Rough figures, taken from calculations and perturbed at random

At the approximate HSE06 level, La occupying one Al site and the Al vacancy on neighbouring sites in sapphire (Al2O3) (remark: La_Al–v_Al(0) can rearrange into a lower defect; the host may rearrange around La_Al–v_Al(0); La_Al–v_Al can rearrange into a lower defect; v_Al can rearrange into a lower defect) shows a binding energy (positive if they attract) (La_Al(0) + v_Al(0) → La_Al–v_Al(0)) of 2.32 eV.

At the approximate HSE06 level, the nearest-neighbour pair of Si substituting for Hf and the Si-on-Hf substitution in Hf0.5Zr0.5O2 in hafnia's polar orthorhombic form, with Hf and Zr in alternate (001) planes shows a binding energy (positive if they attract) (between neutral defects) of 0.57 eV.

At the approximate HSE06 level, N in place of one S atom paired with O at a S site in 2H-MoS2 (remark: N_S–O_S(0) has its parts in two layers) shows a binding energy (positive if they attract) (N_S(0) + O_S(0) → N_S–O_S(0)) of 0.05 eV.

According to approximate HSE06, a vacancy on the O sublattice immediately neighbouring the F-on-O substitution in alpha-SnO (P4/nmm) has a charge-conserving binding energy for F_O(+1) + v_O(+2) → F_O–v_O(+3) of -0.44 eV.